These calculated values have been blurred a little, so none is exact

approximate HSE06 predicts that a nearest-neighbor V_{O}–Hᵢ pair in monoclinic HfO₂ in P2₁/c has an E_bind (> 0 is attractive) for Fermi level at the host's own trapped hole's level of -0.51 eV.